# Learned estimates of DFT results for materials that may not exist

According to ML-r2SCANh, Bi2W2O9 [P-1] has a static dielectric constant κ of 38.7.
According to ML-HSE06 + spin-orbit coupling, the AlAs–Cd0.0625Mg0.9375S0.5Te0.5 heterointerface, coherently strained to (001)-oriented InAs (remark: this method failed a lab check) has a valence band offset ΔEv (positive if lower in Cd0.0625Mg0.9375S0.5Te0.5) of 0.83 eV.
At the ML-r2SCAN with hybrid band edges level, La2Ti2O7 on ML WS2 (remark: a learned potential made the glass; this method failed a lab check) shows a conduction band offset (La2Ti2O7 relative to WS2) of 2.30 eV.
At the ML-DFT-r2SCAN level, Sc6Sb5As [C2/m] shows a heat of formation of -1.19 eV atom⁻¹.
At the ML-r2SCAN+rVV10 level, Ba2Pt2Se5 [Pnma] (at 300 K) shows a lattice thermal conductivity κl in the absence of isotopic disorder of 1.36 W/m·K.
According to ML-DFT-r2SCAN, Hf22ZrSc6N31 [R3m] has a compression modulus of 254 GPa.
At the ML-DFT-r2SCAN level, the c-BN (110)/Zr2Ni interface shows a γ_int of 2.58 J/m².
According to ML-DFT-r2SCAN, PdTi2Se4 [C2/m] has a plasma frequency of 1.95 eV.
At the ML-DD-r2SCANH with spin-orbit coupling level, Cs4Rb2Ag3P3 [Cmcm] shows a predicted VBM–CBM gap of 2.06 eV.
At the ML-r2SCAN with HSE06 band edges level, the GaP (100)/ErPt3 interface (remark: this method failed a lab check; 4f levels left out) shows an n-type barrier height of 1.17 eV.
At the ML-r2SCAN+U level, KWO(P2O7) [P21/c] shows a heat of formation of -2.42 eV atom⁻¹.
At the ML-r2SCAN+U+rVV10 level, Pd2XeF10 [P-1] shows a heat of formation of -1.15 eV atom⁻¹.